A fitted model's guesses (not calculations)

Cs2Zn3Se4 (Ibam), (141) surface | ML-r2SCAN+rVV10 | ionization potential 4.74 eV
GaHfPt6 (P4/mmm) | ML-r²SCAN | formation energy -0.83 eV/atom
amorphous SiO2/HfO2 with a mixed-oxide dipole layer (50% Al, 50% Zr, 10.9×10¹⁴ cations/cm²) | ML-r²SCAN (remark: a learned potential made the glass; this method failed a lab check; the HfO2 is largely crystalline) | threshold shift 0.038 V
a-SiO2/a-HfO2 (oxide layer: 75% Sc + 25% Sr) | ML-r²SCAN (remark: a learned potential made the glass; this method failed a lab check; the HfO2 is largely crystalline) | threshold shift -0.453 V
BaGeTe2 (P21/c) | ML-r2SCAN+rVV10 | hole mass 0.90 m_e
Bi2O7Ti2 (C2/m), H(i) defect, at the defect's most favorable μ limit | ML-r2SCAN with HSE06 band edges (remark: further charges may be stable) | formation energy with Fermi level in mid gap 0.30 eV
AsO3Sb (P21/c), Cl(O) defect | ML-HSE06 (remark: further charges may be stable) | transition level above valence band (0/-1) 3.21 eV
CaTe (Fm-3m) | ML-r²SCAN | mean lattice thermal conductivity with one isotope of each element at 300 K by the Boltzmann equation in r2SCAN 11.9 W/(m K)
P63/mmc Ho(10-10) on top of P21/c ZrO2(110) | ML-r2SCAN+rVV10 with HSE06 band edges (remark: this method failed a lab check; 4f levels left out) | electron barrier 0.66 eV
Pt3Sn(111) on Ca-terminated CaSnO3(010) (orthorhombic perovskite type) | ML-r2SCAN+rVV10 with HSE06 band edges | electron barrier 1.09 eV
InAlSb (37.5% In)–Al0.5625Ga0.4375As0.375Sb0.625 heterointerface on a (001) InP substrate | ML-HSE06 + SOC (remark: this method failed a lab check) | hole barrier from the first layer into the second 0.44 eV
PbSn0.5Ti0.5O3–KNbO3 heterointerface on a (001) NdGaO3 substrate | an ML model of a dielectric-dependent hybrid + SOC (remark: this method failed a lab check) | hole barrier from the first layer into the second 0.93 eV